# Learned estimates of DFT results (not simulated directly)

ML-r²SCAN+rVV10 run on Ru2O2(SO4) (No. 62) finished: conduction-band effective mass = 2.29 m0
ML-r²SCAN+U+rVV10 run on Rb9Mn8Tl3Ni4Cl36 (No. 164) finished: conduction-band effective mass = 9.8 m0
ML-r²SCAN+rVV10 run on Y2Be3B6O15 (No. 9) finished: conduction-band effective mass = 2.69 m0
ML-r²SCAN+rVV10 run on B2SeS2 (No. 109) finished: conduction-band effective mass = 0.51 m0
ML-DFT-r2SCAN run on SrCaGa4O8 (Imm2) finished: conduction-band effective mass = 0.37 m0
ML-r²SCAN+rVV10 run on C7H12CuN5S3 (P-1) finished: conduction-band effective mass = 10.0 m0
ML-DFT-r2SCAN run on Li2SrTiO4 (lithium strontium titanium oxide) (No. 31) finished: conduction-band effective mass = 2.8 m0
ML-r²SCAN+rVV10 run on C17H13Br3O2Mo (No. 200) finished: conduction-band effective mass = 8.6 m0
ML-DFT-r2SCAN run on SrMg4O5 (strontium magnesium oxide) (No. 47) finished: conduction-band effective mass = 0.42 m0
ML-r²SCAN+rVV10 run on RbPaTe3 (Pm-3m) finished: conduction-band effective mass = 4.9 m0
ML-r²SCAN+rVV10 run on Sn12H13NO4 (No. 38) finished: conduction-band effective mass = 0.54 m0
ML-r²SCAN+rVV10 run on K2IrSb (potassium iridium antimonide) (No. 63) finished: conduction-band effective mass = 0.76 m0
ML-r²SCAN+rVV10 run on LiN3O4·2H2O (No. 15) finished: conduction-band effective mass = 11.1 m0
ML-r²SCAN+rVV10 run on Sr8As3PBr4 (R-3m) finished: conduction-band effective mass = 0.44 m0
ML-r²SCAN+rVV10 run on AlSbTe3 (No. 11) finished: conduction-band effective mass = 0.41 m0
ML-DFT-r2SCAN run on Sr2Li14Ti8Ge7O39 (No. 2) finished: conduction-band effective mass = 4.2 m0